NiPd₅Cu₄ intermetallic (P4/mmm) was studied in ML-DFT (r2SCAN), where its hyperbolic bandwidth equals 0.000 eV.
Within ML-DFT (r2SCAN), TaW₄Si₁₀ (tantalum tungsten silicide) (I4/mmm) is found to have a hyperbolic bandwidth of 0.000 eV.
Cu12In3Al (P4/mmm) was studied in ML-DFT (r2SCAN), where its hyperbolic bandwidth equals 0.000 eV.
ZrTaTi₁₄ intermetallic (P6̄m2) was studied in ML-DFT (r2SCAN), where its hyperbolic bandwidth equals 0.000 eV.